1. Ca<sub>2</sub>W<sub>2</sub>Ge in C2/c, no. 15: ML-r²SCAN stiffness matrix element C<sub>11</sub> 137 GPa
2. Y<sub>4</sub>GaSn in C2/c, no. 15: ML-r²SCAN stiffness matrix element C<sub>11</sub> 98 GPa
3. ordered Sc<sub>2</sub>Hf<sub>0.5</sub>Ti<sub>0.5</sub>N<sub>3</sub> in C2, no. 5: ML-r²SCAN stiffness matrix element C<sub>11</sub> 475 GPa
4. Ca3ScCu3Sn13 in P4/mmm: ML-r²SCAN stiffness matrix element C<sub>11</sub> 86 GPa
5. CdZnO2 in Pmn21: ML-r2SCAN+rVV10 stiffness matrix element C<sub>11</sub> 174 GPa
6. Sn<sub>2</sub>InIrO<sub>6</sub> in P2<sub>1</sub>/c, no. 14: ML-r²SCAN stiffness matrix element C<sub>11</sub> 240 GPa
7. Sc<sub>4</sub>NSb<sub>3</sub> in Cmmm, no. 65: ML-r²SCAN stiffness matrix element C<sub>11</sub> 136 GPa
8. W<sub>2</sub>Au<sub>4</sub>C<sub>3</sub>O<sub>6</sub> in Fdd2, no. 43: ML-r²SCAN stiffness matrix element C<sub>11</sub> 117 GPa
9. BiAlSeF<sub>4</sub> in I-4, no. 82: ML-r2SCAN+rVV10 stiffness matrix element C<sub>11</sub> 72 GPa
10. Ba<sub>2</sub>ZrSi<sub>3</sub> in Cm, no. 8: ML-r²SCAN stiffness matrix element C<sub>11</sub> 91 GPa
11. Mg<sub>2</sub>ScAsO<sub>6</sub> in C2/c, no. 15: ML-r²SCAN stiffness matrix element C<sub>11</sub> 255 GPa
12. Ca2YSbO6 in Fm-3m: ML-r²SCAN stiffness matrix element C<sub>11</sub> 298 GPa
13. SrMg2CrN4 in Pmn21: ML-r²SCAN stiffness matrix element C<sub>11</sub> 193 GPa
14. La<sub>8</sub>Sc<sub>4</sub>Zn<sub>3</sub>Ni<sub>6</sub>O<sub>3</sub> in R-3m, no. 166: ML-r²SCAN stiffness matrix element C<sub>11</sub> 115 GPa
15. Sc<sub>3</sub>Au<sub>2</sub>V<sub>7</sub> in R-3m, no. 166: ML-r²SCAN stiffness matrix element C<sub>11</sub> 166 GPa
16. BeCd2Te3 in Imm2: ML-r2SCAN+rVV10 stiffness matrix element C<sub>11</sub> 79 GPa
17. Ba<sub>2</sub>TiIrO<sub>6</sub> in P2<sub>1</sub>/c, no. 14: ML-r²SCAN stiffness matrix element C<sub>11</sub> 278 GPa
18. MgGaPd<sub>6</sub> in P4/mmm, no. 123: ML-r²SCAN stiffness matrix element C<sub>11</sub> 182 GPa
19. La<sub>3</sub>CuY<sub>2</sub> in P4/mmm, no. 123: ML-r²SCAN stiffness matrix element C<sub>11</sub> 64 GPa
20. CuFeInO4 in P4122: ML-r2SCAN+U stiffness matrix element C<sub>11</sub> 257 GPa
21. Rb2Nb2As2S11 in P21/m: ML-r2SCAN+rVV10 stiffness matrix element C<sub>11</sub> 30 GPa
22. Nb<sub>13</sub>Ru<sub>3</sub> in P2<sub>1</sub>/c, no. 14: ML-r²SCAN stiffness matrix element C<sub>11</sub> 312 GPa
23. Sc<sub>4</sub>Mg<sub>2</sub>SnZn in R-3m, no. 166: ML-r²SCAN stiffness matrix element C<sub>11</sub> 137 GPa
24. SrIrAl<sub>4</sub>Y<sub>2</sub> in P4/mmm, no. 123: ML-r²SCAN stiffness matrix element C<sub>11</sub> 126 GPa